Within ML-r²SCAN+rVV10, orthorhombic FeNi3Sn4S12 (space group Pnma) (300 K) is found to have a heat-capacity-weighted anharmonic phonon linewidth as a percentage of frequency of 1.70. Within ML-r2SCAN, trigonal Ca8Sm3ScPt6N2 (space group P-3m1) is found to have an ε2 at 2 eV excluding the intraband (Drude) term of 9.9. Within ML-HSE06 with spin–orbit coupling, the junction between Al0.5Ga0.5As0.5625P0.4375 and Zn0.125Cd0.875S0.625Se0.375 grown on GaAs(110) is found to have a predicted band gap Eg of the second layer of 1.77 eV. Y5Ge3 on 4H-SiC(000-1) was studied in ML-r²SCAN with HSE06 band edges (remark: this method failed a lab check), where its p-SBH equals 1.26 eV.